# A fitted model's guesses for real and hypothetical materials (not calculations)

Calculations on Cs₂LiP (Cmcm, No. 63) with ML-r²SCAN+rVV10 yield a universal anisotropy index of 1.57.

Calculations on Ho₆Si₂Sn (Immm, No. 71) with ML-r2SCAN yield a universal anisotropy index of 0.216.

Calculations on PaPb₃ (Pm3̄m, No. 221) with ML-r2SCAN yield a universal anisotropy index of 0.65.

With ML-r2SCAN, we obtain for LaIr₅Y₂ (Immm, No. 71) a universal anisotropy index of 0.65.

With ML-r2SCAN, we obtain for ZrSc₂Sb (Cmcm, No. 63) a universal anisotropy index of 0.43.

With ML-r2SCAN, we obtain for La₂Au₄Zn₃Ga (P1, No. 1) a universal anisotropy index of 3.2.

Calculations on Sb12AlO20 (I222) with ML-r²SCAN+U yield a universal anisotropy index of 0.56.

With ML-r2SCAN, we obtain for La₂Pd₃Pt₃ (Imma, No. 74) a universal anisotropy index of 0.29.

With ML-r2SCAN, we obtain for VCrCo₆ (P4mm, No. 99) a universal anisotropy index of 1.18.

With ML-r2SCAN, we obtain for KLaZn₃In₂Cu₂S₉ (Cmcm, No. 63) a universal anisotropy index of 0.45.

Calculations on Rh₇IrPt₄ (P3̄m1, No. 164) with ML-r2SCAN yield a universal anisotropy index of 0.276.

Calculations on Ca₂SnBiN (P4/mmm, No. 123) with ML-r2SCAN yield a universal anisotropy index of 0.70.

With ML-r2SCAN, we obtain for Pd₄RhZn (Fm3̄m, No. 225) a universal anisotropy index of 0.97.

With ML-r2SCAN, we obtain for Mn₂Ag₁₀GeSb₂ (R3m, No. 160) a universal anisotropy index of 0.82.

With ML-r2SCAN, we obtain for Rb₆Bi₃SbO₁₄ (I4/mmm, No. 139) a universal anisotropy index of 0.268.

Calculations on Mn₃In₈Cu (P3m1, No. 156) with ML-r2SCAN yield a universal anisotropy index of 0.255.